Machine-learning estimates, not calculations

{"compound": "CoGe2 (110) (Cmce) grown on LiPb (11-20) (R-3m)", "method": "estimated r2SCAN+rVV10", "work of separation [J/m²]": 1.6}
{"compound": "ZrIr3 (111) (Pm-3m) grown on MnF2 (101) (P4_2/mnm)", "method": "estimated r2SCAN+rVV10", "remark": "this method failed a lab check: work of separation", "work of separation [J/m²]": 1.56}
{"compound": "CdP2 (010) (Pna2_1) grown on TaON (100) (P2_1/c)", "method": "estimated r2SCAN+rVV10", "work of separation [J/m²]": 0.66}
{"compound": "I41/amd WB(001) on Pbcn FeAl3Si2(100)", "method": "estimated r2SCAN+rVV10", "work of separation [J/m²]": 2.99}
{"compound": "Nb3Al2C (110) (P4_132) grown on ZnSe (110) (F-43m)", "method": "estimated r2SCAN+rVV10", "remark": "this method failed a lab check: work of separation", "work of separation [J/m²]": 1.61}
{"compound": "Ba2HfS4 (110) (I4/mmm) grown on Ga2Te5 (100) (I4/m)", "method": "estimated r2SCAN+rVV10", "work of separation [J/m²]": 0.34}
{"compound": "V3S (100) (I-42m) grown on BaZrN2 (001) (P4/nmm)", "method": "estimated r2SCAN+rVV10", "remark": "this method failed a lab check: work of separation", "work of separation [J/m²]": 1.79}
{"compound": "MoP (0001) (P-6m2) grown on IrF3 (0001) (R-3c)", "method": "estimated r2SCAN+rVV10", "remark": "this method failed a lab check: work of separation", "work of separation [J/m²]": 4.09}
{"compound": "YB2 (10−11) with a Pd (111) overlayer", "method": "estimated r2SCAN+rVV10", "remark": "this method has passed no lab check, and failed one on pairs that react", "work of separation [J/m²]": 3.9}
{"compound": "AlGaN2 (010) (Pmc2_1) [wurtzite (10-10)] grown on K3AuO (110) (Pm-3m)", "method": "estimated r2SCAN+rVV10", "work of separation [J/m²]": 0.61}
{"compound": "Im-3m Fe(110) on P4/nmm Ta2Se(001)", "method": "estimated r2SCAN+rVV10", "work of separation [J/m²]": 1.31}
{"compound": "AlTi4N3 (0001) (P6_3/mmc) grown on Ti2AlC (0001) (P6_3/mmc)", "method": "estimated r2SCAN+rVV10", "work of separation [J/m²]": 4.9}
{"compound": "Pm-3m ZrRu(100) on R-3m SrZrN2(10-14)", "method": "estimated r2SCAN+rVV10", "remark": "this method failed a lab check: work of separation", "work of separation [J/m²]": 2.02}
{"compound": "SrF2 (111) (Fm-3m) grown on NaH (100) (Fm-3m)", "method": "estimated r2SCAN+rVV10", "work of separation [J/m²]": 0.36}
{"compound": "Co2Al9 (001) (P2_1/c) grown on La (0001) (P6_3/mmc)", "method": "estimated r2SCAN+rVV10", "work of separation [J/m²]": 2.54}
{"compound": "TiN (110) with a Pt (001) overlayer", "method": "estimated r2SCAN+rVV10", "remark": "this method has passed no lab check, and failed one on pairs that react", "work of separation [J/m²]": 3.82}
{"compound": "Fm-3m Al(111) on Pm-3m ThTe(110)", "method": "estimated r2SCAN+rVV10", "work of separation [J/m²]": 1.58}
{"compound": "Im-3m V(110) on P-62m TaN(10-10)", "method": "estimated r2SCAN+rVV10", "work of separation [J/m²]": 5.22}
{"compound": "TlI (111) (Cmcm) grown on RbHoO2 (10-11) (R-3m)", "method": "estimated r2SCAN+rVV10", "work of separation [J/m²]": 0.65}
{"compound": "ErAs (100) (Fm-3m) grown on CaS (100) (Fm-3m)", "method": "estimated r2SCAN+rVV10", "remark": "this method failed a lab check: work of separation", "work of separation [J/m²]": 1.4}
{"compound": "ThNi2 (10-11) (P6/mmm) grown on NbAu2 (10-10) (P6/mmm)", "method": "estimated r2SCAN+rVV10", "work of separation [J/m²]": 3.78}
{"compound": "Li (110) (Im-3m) grown on SiO2 (101) (I-42d)", "method": "estimated r2SCAN+rVV10", "remark": "this method failed a lab check: work of separation", "work of separation [J/m²]": 2.79}
{"compound": "Cr (110) (Im-3m) grown on K2PtS2 (011) (Immm)", "method": "estimated r2SCAN+rVV10", "remark": "this method failed a lab check: work of separation", "work of separation [J/m²]": 1.34}
{"compound": "P63/mmc Pt2Si3(0001) on Pm-3m SmRh(111)", "method": "estimated r2SCAN+rVV10", "work of separation [J/m²]": 3.7}